Estimates, from a fitted model

ML-estimated band gap energy [eV]:
As1.6Sn0.4TeSe2 = 0.84
Ba3Sb5AsO14 = 3.30
GdAu2ClO4 = 2.07
Ni0.9Bi0.1O = 3.25
La0.92Dy0.08MoN3 = 1.20
Bi2Te0.7Ge0.3I2O11 = 3.26
NaPbCO3F = 4.40
lanthanum gadolinium oxide (LaGdO3) = 5.60
Na3La2Te7As3O27 = 4.09
Cs3MnPtF9 = 2.76
Na1.42Ca1.58CdSb2 = 0.91
Rb4Nb2S11 = 2.29
Tl2GeO3 = 2.84
Sm2MnNiS6 = 0.75
Se0.97S0.03Te3 = 0.70
Zn5.7Cd0.3S5Cl2 = 2.82
Tm2SI2O11 = 4.48
CaMo0.94W0.06O4 = 4.40
Cs1.88Rb0.12AgBiBr6 = 2.14
ZnIn2Te2.7Se1.3 = 1.50
HoV2SbO8 = 1.77
Rb3NaMn2O8 = 1.16
Pr2CoRhO6 = 0.39
CsNaO = 2.85